To the reader: each result here is what a machine-learned model estimates the named functional would give, not a calculation or measurement. Some random noise has been added.

Entry for an extra Zr atom between lattice sites at the interface of Si (001) with an overlayer of ZrRh3 (remark: an idealized interface): estimated r²SCAN dopant segregation energy (positive if the dopant prefers the semiconductor interior to every interface site) = -2.91 eV.
For the Ni_i defect at the buried interface of Cd-covered Ge (001) (remark: an idealized interface), estimated r²SCAN gives the interfacial segregation energy as -1.49 eV.
The bulk-to-interface segregation energy for the La5Si3/Si (001) heterointerface hosting an interstitial vanadium atom (remark: an idealized interface), according to estimated r²SCAN, is -1.6 eV.
For an extra Ti atom between lattice sites at the buried interface of SrO-covered SiGe (001) (remark: an idealized interface; a learned potential made the glass), the interfacial segregation energy at the estimated r²SCAN level of theory is about -1.27 eV.
Q: What is the estimated r²SCAN dopant segregation energy (positive if the dopant prefers the semiconductor interior to every interface site) for substitutional Sn on the Si site at the junction of ScCu and Si (001) (remark: an idealized interface)? A: -0.31 eV.
Turning to the Nb/SiGe (001) interface with interstitial Co (remark: an idealized interface), the estimated r²SCAN interfacial segregation energy (energy at the preferred interface site, taking the semiconductor interior as zero) amounts to -2.55 eV.
For reference, the estimated r²SCAN interface segregation energy (lowest-energy interface site minus semiconductor bulk site) for one As atom in place of a host Si atom where Pt2Si meets Si (110) (remark: an idealized interface) is -1.21 eV.
For a system consisting of the LaSi2 (ThSi2 type)/Ge (001) heterointerface hosting interstitial Pd (remark: an idealized interface), the estimated r²SCAN best-site segregation energy (interface minus semiconductor interior) is -2.4 eV.
Estimated r²SCAN predicts the interface segregation energy for the Au_i defect at the interface that SiGe (110) forms with Pd (remark: an idealized interface) to be -3.2 eV.
Here the minimum segregation energy (interface minus semiconductor interior, at the most favourable site) for the S_Si substitutional defect located at the SiGe (110)/Y3Si5 boundary (remark: an idealized interface) is given by estimated r²SCAN as about -3.5 eV.
